Surrogate-model predictions

formula; theory; remark; work of separation (WoS) [J/m^2]
C2/m NbSb2(10-1) on C2/c ZnSiO3(100); ML-predicted r²SCAN+rVV10; this method failed a lab check: work of separation; 0.6
film of Fm-3m NiSi2(110) on I4/mmm Rb2HgO2(001); ML-predicted r²SCAN+rVV10; this method failed a lab check: work of separation; 0.4
film of Fd-3m YPt2(111) on C2/m NbSb2(10-1); ML-predicted r²SCAN+rVV10; -; 2.4
P4/nmm HfSiS(001) on Pnma CaTiO3(010); ML-predicted r²SCAN+rVV10; this method failed a lab check: work of separation; 0.5
F-43m GaP(111)A on P63/mmc BN(0001); ML-predicted r²SCAN+rVV10; -; 0.4
film of Pm-3m PrMg(110) on F-43m ZnSe(110); ML-predicted r²SCAN+rVV10; this method failed a lab check: work of separation; 1.7
film of R3m GeTe(11-20) on Pbca PdSe2(001); ML-predicted r²SCAN+rVV10; -; 0.4
film of P-31c Ti3O(10-10) on P4_2/mnm MoO2(100); ML-predicted r²SCAN+rVV10; -; 3.4
film of Fm-3m ScSe(100) on Pm-3m HfRu(111); ML-predicted r²SCAN+rVV10; -; 2.8
film of P6_3/mmc Zr3Al3C5(0001) on Fm-3m Co2MnSi(111); ML-predicted r²SCAN+rVV10; -; 3.4
P63/mmc Er(0001) on R-3m RbPrSe2(10-14); ML-predicted r²SCAN+rVV10; this method failed a lab check: work of separation; 1.1
Fm-3m NaCl(100) on P63/mmc MgMoN2(10-12); ML-predicted r²SCAN+rVV10; -; 0.4